Rough figures, taken from calculations and perturbed at random

polar orthorhombic HfO2, Al on Hf's site next to Sr on Hf's site
functional: approximate HSE06
remark: the host may rearrange around Al_Hf–Sr_Hf(-1)
binding energy (positive if they attract) (Al_Hf(-1) + Sr_Hf(0) → Al_Hf–Sr_Hf(-1)): 1.75 eV